Estimates, from a fitted model

For each compound: ML-estimated Debye temperature [K]; ML-estimated average volume per atom [Å³/atom]; ML-estimated formation enthalpy [eV/atom]
Ge3SeS9 210 25.2 -0.30
HAgPt (P4/mmm, tetragonal) 230 11.79 0.03
Ga2.9Ge0.1Fe 400 15.90 -0.20
GdH6Ge6 310 15.50 -0.08
La2Sc5In4 250 26.1 -0.52
Be3Ga2Zr6O18 600 10.85 -3.35
TaPPt 300 14.78 -0.75
V1.45Si2.55Mo2 570 13.75 -0.52
TiCo0.8Ge0.2Sn 380 16.84 -0.44
VPbS2 200 20.0 -0.86
Be5Sn2Al 490 14.69 0.06
I3YBi2 120 39.5 -0.92
Pb0.2Sn0.8Se0.09Te0.91 190 31.7 -0.32
Mn2.64Si0.75Ge0.25Te2 220 22.1 -0.36
RbNaLaTaO5 330 16.05 -3.01
Mn4VO5 500 10.76 -2.09
SrGe3Au (I4mm, tetragonal) 260 21.3 -0.41
HoAgAl5 400 18.47 -0.33
LaGa2Pd3 290 18.08 -0.82
FeSb 320 17.70 -0.08
Sc2SO 540 14.10 -2.65
DyTeBi (P4/nmm, tetragonal) 190 29.0 -1.14
K0.75Rb2.25Si 130 47.4 -0.03
MnCu4Ag 290 13.32 -0.01
Bi0.92Fe0.08TeO4 290 14.13 -1.26
Y4As3 290 24.4 -1.47
CsNd2Se3 190 31.7 -2.04
TbDyZrTaTi 200 23.9 -0.05
TaAg3 240 16.90 0.23
Cs3BaTeH3O6 180 19.31 -1.69
K3GaP2 230 30.2 -0.57
PrTa 170 25.4 0.07